Surrogate-model predictions

Task: estimate the ML-r²SCAN+rVV10 result for ThP (100) [Fm-3m]/Cr2AlC (0001) [P63/mmc].
Answer: work of separation 3.12 J/m²

Task: estimate the ML-r²SCAN+rVV10 result for P63/mmc C(0001) on Pm-3m Ni3Si(110).
Answer: work of separation 1.27 J/m²

Task: estimate the ML-r²SCAN+rVV10 result for V8N (100) [P42/mnm]/Nb3Ge (110) [Pm-3n].
Answer: work of separation 4.9 J/m²

Task: estimate the ML-r²SCAN+rVV10 result for AuSn (10-11) [P63/mmc]/Pt2Ge3 (201) [Pnma].
Answer: work of separation 1.69 J/m²

Task: estimate the ML-r²SCAN+rVV10 result for the Au (111)–ReB2 (11−20) interface (remark: this method has passed no lab check, and failed one on pairs that react).
Answer: work of separation 3.14 J/m²

Q: What does ML-r²SCAN+rVV10 give for HoTe (100) [Fm-3m]/4H SiC (10-10) (remark: this method failed a lab check: work of separation)?
A: The work of separation is 1.96 J/m².

Q: What does ML-r²SCAN+rVV10 give for Cu2SnTe3 (121) [Imm2]/SiS2 (100) [Ibam] (remark: this method failed a lab check: work of separation)?
A: The work of separation is 0.17 J/m².

Q: What does ML-r²SCAN+rVV10 give for Fm-3m NdSe(100) on I4/m Ta4N5(001)?
A: The work of separation is 1.7 J/m².

Q: What does ML-r²SCAN+rVV10 give for MgAu (110) [Pm-3m]/Fe2B (101) [I4/mcm]?
A: The work of separation is 2.38 J/m².

Task: estimate the ML-r²SCAN+rVV10 result for FeB (001) [Pnma]/SiGe (110) [F-43m] (remark: this method failed a lab check: work of separation).
Answer: work of separation 2.5 J/m²

Task: estimate the ML-r²SCAN+rVV10 result for Nb2Se3 (10-1) [P21/m]/TaP (101) [I41md].
Answer: work of separation 0.83 J/m²

Q: What does ML-r²SCAN+rVV10 give for Ni (100) [Fm-3m]/VNi3 (112) [I4/mmm]?
A: The work of separation is 4.97 J/m².

Q: What does ML-r²SCAN+rVV10 give for Ir(001) on ZnGa2O4(001) (spinel structure) (remark: this method failed a lab check: a work of adhesion's change between two substrates)?
A: The work of separation is 1.57 J/m².

Q: What does ML-r²SCAN+rVV10 give for P21/m ZrSe3(001) on Fm-3m CaF2(110)?
A: The work of separation is 0.32 J/m².

Task: estimate the ML-r²SCAN+rVV10 result for P63/mmc Ru2B3(10-12) on Pnma PdSi(011).
Answer: work of separation 3.23 J/m²

Task: estimate the ML-r²SCAN+rVV10 result for the Ag (111)–AlN (11−20) interface (remark: this method failed its lab check).
Answer: work of separation 1.15 J/m²

Q: What does ML-r²SCAN+rVV10 give for Mg (0001) [P63/mmc]/TiAl (101) [P4/mmm]?
A: The work of separation is 2.05 J/m².

Q: What does ML-r²SCAN+rVV10 give for Pd3Te2 (010) [Cmcm]/WN (10-10) [P-6m2]?
A: The work of separation is 1.19 J/m².

Q: What does ML-r²SCAN+rVV10 give for Ti2AlC (0001) [P63/mmc]/YB12 (111) [Fm-3m]?
A: The work of separation is 8.41 J/m².

Q: What does ML-r²SCAN+rVV10 give for LaCd (111) [Pm-3m]/MgBr2 (0001) [P-3m1] (remark: this method failed a lab check: work of separation)?
A: The work of separation is 0.44 J/m².

Q: What does ML-r²SCAN+rVV10 give for I4/mcm Hf2Ge(112) on P-3m1 Sc2C(01-11)?
A: The work of separation is 2.43 J/m².

Task: estimate the ML-r²SCAN+rVV10 result for YGe3 (010) [Cmcm]/HfSe3 (001) [P21/m] (remark: this method failed a lab check: work of separation).
Answer: work of separation 2.15 J/m²

Task: estimate the ML-r²SCAN+rVV10 result for Tc (0001) [P63/mmc]/Ba2ZrS4 (001) [I4/mmm] (remark: this method failed a lab check: work of separation).
Answer: work of separation 1.62 J/m²

Task: estimate the ML-r²SCAN+rVV10 result for Zr2Si (101) [I4/mcm]/Ga (111) [Cmce].
Answer: work of separation 3.14 J/m²